Compound  Symmetry  Functional  Total (electronic + ionic) dielectric constant
Ca2LuSbO6  P21/c  ML-r2SCAN and HSE06  17.2
LuNbO₄ (lutetium niobate)  C2/c  ML-r2SCAN  20.4
Ga₂HgSe₃  R3̄m  ML-r2SCAN  9.3
ZnMnF4  I41md  ML-r2SCAN+U and HSE06  7.7
TiYLiO₄  P4/nmm  ML-r2SCAN  21.1
Cs3Rb5SrAlGeH9  P3m1  ML-r2SCAN  10.6
InGa₂PO₆  C2/c  ML-r2SCAN+U and HSE06  13.2
BaLaInO₄ (barium lanthanum indate)  P2/m  ML-r2SCAN  23.0
Na₂O₂ (sodium peroxide)  P6̄  ML-r2SCAN  6.03
Sr8Nb2B7As7O41  P3121  ML-HSE06  11.7
GdTaO4  C2/c  ML-r2SCAN  19.5
LiScGeS4  Pnma  ML-r2SCAN and r2SCAN+rVV10  13.1
MgBi₄Te₇  P3̄m1  ML-r2SCAN and r2SCAN+rVV10  60.3
C₁₀H₆CuN₄ZnS₄  P4₂/mmc  ML-r2SCAN+U+rVV10 and HSE06  4.33
Zr₃Pb₄GeO₁₂  R3m  ML-HSE06  73
Mn₉Sr₂BaTe₈S₄  P1̄  ML-r2SCAN and r2SCAN+rVV10  13.1